Surrogate-model predictions for real and hypothetical materials.

When KBaUO$_{4}$ [#107] is calculated with ML-r2SCAN+rVV10, the shear modulus is 40.2 GPa.
When Co$_{13}$Mg$_{11}$ [#123] is calculated with ML-DFT (r2SCAN), the shear modulus is 50 GPa.